* monoclinic AgSnBr3 in No. 8: ML-r2SCAN+rVV10 shifted to the HSE06 gap refractive index at 589 nm (along c) 2.4
* tetragonal NaTcO2F4 in No. 113: ML-r2SCAN+rVV10 shifted to the HSE06 gap refractive index at 589 nm (along c) 1.8
* orthorhombic Ba2Ag3Br2F7 in No. 19: ML-r2SCAN shifted to the HSE06 gap refractive index at 589 nm (along c) 1.6
* rhombohedral LaY3(BO3)4 in No. 155: ML-r2SCAN shifted to the HSE06 gap refractive index at 589 nm (along c) 1.7
* monoclinic Lu6In5BO18 in No. 8: ML-r2SCAN shifted to the HSE06 gap refractive index at 589 nm (along c) 2.0
* hexagonal BaLa4Si3O13 in No. 173: ML-r2SCAN shifted to the HSE06 gap refractive index at 589 nm (along c) 1.9
* orthorhombic manganese(II) metaphosphate in No. 60: ML-r2SCAN+U shifted to the HSE06 gap refractive index at 589 nm (along c) 1.6
* orthorhombic CuAlHfSe3 in No. 63: ML-r2SCAN shifted to the HSE06 gap refractive index at 589 nm (along c) 3.9
* tetragonal CoPtTaO6 in No. 102: ML-r2SCAN+U shifted to the HSE06 gap refractive index at 589 nm (along c) 2.7
* tetragonal Tl2CuNbTe4 in No. 89: ML-r2SCAN+rVV10 shifted to the HSE06 gap refractive index at 589 nm (along c) 4.6
* TlCrOCl4 in C2/m: ML-r2SCAN+U+rVV10 shifted to the HSE06 gap refractive index at 589 nm (along c) 2.2
* trigonal tin difluoride in No. 164: ML-r2SCAN shifted to the HSE06 gap+SOC refractive index at 589 nm (along c) 1.9
* monoclinic K2Tl2Zn2NiB4O12 in No. 14: ML-r2SCAN shifted to the HSE06 gap refractive index at 589 nm (along c) 1.9
* tetragonal Ca8AuAs5 in No. 82: ML-r2SCAN+rVV10 shifted to the HSE06 gap refractive index at 589 nm (along c) 3.9
* Sr4Ca2TlGaF16 in Cc: ML-r2SCAN shifted to the HSE06 gap+SOC refractive index at 589 nm (along c) 1.6
* orthorhombic RbSb in No. 19: ML-r2SCAN+rVV10 shifted to the HSE06 gap refractive index at 589 nm (along c) 3.1
* monoclinic KTlGe2Br6 in No. 9: ML-r2SCAN shifted to the HSE06 gap+SOC refractive index at 589 nm (along c) 2.3
* rhombohedral TlErTe2 in No. 166: ML-r2SCAN+rVV10 shifted to the HSE06 gap refractive index at 589 nm (along c) 3.5
* trigonal Ce(HPO3)2 in No. 164: ML-r2SCAN+rVV10 shifted to the HSE06 gap refractive index at 589 nm (along c) 1.8
* rhombohedral CeIO4 in No. 166: ML-r2SCAN shifted to the HSE06 gap refractive index at 589 nm (along c) 2.1
* tetragonal Sr2MnO4 in No. 121: ML-r2SCAN+U shifted to the HSE06 gap refractive index at 589 nm (along c) 2.3
* rhombohedral CaRhF6 in No. 148: ML-r2SCAN shifted to the HSE06 gap refractive index at 589 nm (along c) 1.7
* tetragonal Si4CF12 in No. 115: ML-r2SCAN shifted to the HSE06 gap refractive index at 589 nm (along c) 1.4
* trigonal Bi4MgS7 in No. 164: ML-r2SCAN+rVV10 shifted to the HSE06 gap refractive index at 589 nm (along c) 3.7